crystal & symmetry & case & theory & remark & result \\
\hline
bilayer WO2F2 & - & - & ML-r2SCAN+rVV10 & this method failed a lab check & work of separation 0.350 J m-2 \\
VAg$_{2}$Se$_{4}$ & #111 & - & ML-HSE & - & predicted band gap E$_{g}$ 0.00 eV \\
a-SiO$_{2}$/a-HfO$_{2}$ interface with BeO_x interlayer (Be dose 3.6×10¹⁴ cm⁻²) & - & - & ML-r²SCAN & a learned potential made the glass; this method failed a lab check; the HfO2 is largely crystalline & ΔV$_{T}$ 0.054 V \\
NbTaLaCaN$_{4}$ & #74 & - & ML-HSE & - & predicted band gap E$_{g}$ 0.00 eV \\
Ti$_{5}$MgO$_{11}$ & #14 & - & ML-r²SCAN & - & modulus of rigidity 84 GPa \\
Ga$_{2}$Se$_{3}$ (010) (Cc) on Ba$_{3}$As$_{2}$O$_{8}$ (0001) (R$\bar{3}$m) & - & - & ML-r2SCAN+rVV10 & this method failed a lab check & work of separation 0.45 J m-2 \\
film of Mo (110) on CaCO$_{3}$ (10$\bar{1}$4) & - & - & ML-r2SCAN+rVV10 with HSE06 band edges & - & E$_{c}$ − E$_{F}$ at the interface 3.02 eV \\
a-Bi$_{25}$Se$_{75}$ & - & - & ML-HSE & a learned potential made the glass & predicted energy gap excluding band tails 1.56 eV \\
Li$_{2}$CsSbS$_{4}$ & #121 & - & ML-r2SCAN+rVV10 & - & effective mass of electrons 0.84 m_0 \\
KNO$_{3}$ & #166 & - & ML-r2SCAN+rVV10 & - & bulk modulus B$_{0}$ 25.3 GPa \\
Li$_{2}$TeI$_{6}$ & #148 & - & ML-r2SCAN+rVV10 & - & formation energy -0.67 eV/atom \\
MgVSiZr$_{4}$ & #62 & - & ML-r²SCAN & - & modulus of rigidity 48.3 GPa \\
RuPo$_{3}$O$_{8}$ & #206 & - & ML-HSE & - & ε$_{s}$ 38.7 \\
Sc (0001)–monolayer GaS interface & - & - & ML-r2SCAN+rVV10 & - & work of adhesion W$_{adh}$ for rigid separation 5.98 J m-2 \\
NaCl & #225 & - & ML-r2SCAN+rVV10 & without LO-TO splitting & highest phonon wavenumber at q = 0 (without LO–TO splitting) 171 1/cm \\
Li2CaPaSi2S7 & I-4m2 & - & ML-r²SCAN & - & effective mass of electrons 5.1 m_0 \\
La$_{2}$SrTeO$_{7}$ & #14 & - & ML-r²SCAN & - & predicted band gap E$_{g}$ 3.80 eV \\
CrMgCuTe$_{3}$ & #188 & (11$\bar{2}$2)-oriented surface & ML-r2SCAN+rVV10 & - & specific surface energy 0.55 J m-2 \\
TiZr$_{2}$Ce$_{4}$Br$_{6}$O$_{8}$ & #15 & - & ML-r²SCAN & - & α$_{V}$/3 at 300 K 11.9 10⁻⁶/K \\
AlGaSb$_{2}$ (001) with a Hf$_{3}$Rh$_{5}$ overlayer & - & - & ML-r2SCAN with HSE06 band edges & this method failed a lab check & E$_{c}$ − E$_{F}$ at the interface 0.51 eV \\
Be$_{2}$AcNaH$_{8}$ & #147 & - & ML-HSE & - & predicted band gap E$_{g}$ 5.10 eV \\
Ni(111) on NbB(111) (CrB structure) & - & - & ML-r2SCAN+rVV10 & this method failed a lab check & work of separation 4.63 J m-2 \\
Au$_{8}$Pd$_{32}$MnLa$_{3}$ & #156 & - & ML-r2SCAN, quasi-harmonic to first order & - & r2SCAN-calculated average linear thermal expansivity at T = 300 K 12.3 10⁻⁶/K \\
a-Ge$_{2}$Nb$_{2}$O$_{9}$ gate dielectric on GaN & - & - & ML-r2SCAN with hybrid band edges & a learned potential made the glass; this method failed a lab check & ΔE$_{c}$ (Ge$_{2}$Nb$_{2}$O$_{9}$ minus GaN) 1.14 eV \\